Output of a DFT surrogate (not first-principles results)

With ML-r2SCAN+rVV10 with HSE06 band edges, we obtain for a CaHI(001)/SnO2(101) stack a valence offset (film less substrate) of 1.51 eV. Calculations on a CaF2(110)/ErAuSn(110) stack with ML-r2SCAN+rVV10 with HSE06 band edges (remark: 4f levels left out) yield a valence offset (film less substrate) of -6.98 eV. With ML-r2SCAN+rVV10 with HSE06 band edges, we obtain for a RuAs2(010)/NaInSe2(01-12) stack a valence offset (film less substrate) of 0.66 eV. Calculations on Fm-3m Cs2TeCl6(111) on Pnma LaScO3(100) with ML-r2SCAN+rVV10 with HSE06 band edges yield a valence offset (film less substrate) of -0.49 eV. With ML-r2SCAN+rVV10 with HSE06 band edges, we obtain for a SrF2(111)/TiS2(0001) stack a valence offset (film less substrate) of -3.13 eV. Calculations on a RbCl(110)/CdP2(100) stack with ML-r2SCAN+rVV10 with HSE06 band edges yield a valence offset (film less substrate) of -3.30 eV. With ML-r2SCAN+rVV10 with HSE06 band edges, we obtain for Fm-3m PbS(100) on R-3m Sb2Te3(0001) a valence offset (film less substrate) of 0.29 eV. Calculations on Cmc21 Sr2Nb2O7(010) on P212121 BeO2H2(001) with ML-r2SCAN+rVV10 with HSE06 band edges yield a valence offset (film less substrate) of 0.23 eV. With ML-r2SCAN+rVV10 with HSE06 band edges, we obtain for a ZrSe3(001)/MgGeP2(001) stack a valence offset (film less substrate) of 0.14 eV. Calculations on a hexagonal BN(0001)/Mg2PN3(100) stack with ML-r2SCAN+rVV10 with HSE06 band edges yield a valence offset (film less substrate) of -2.52 eV. Calculations on a CdSnAs2(100)/InGaAs2(001) [zincblende (100)] stack with ML-r2SCAN+rVV10 with HSE06 band edges yield a valence offset (film less substrate) of -0.02 eV. Calculations on I4/mmm BaO2(001) on I4/mmm K2MgH4(001) with ML-r2SCAN+rVV10 with HSE06 band edges yield a valence offset (film less substrate) of -0.63 eV.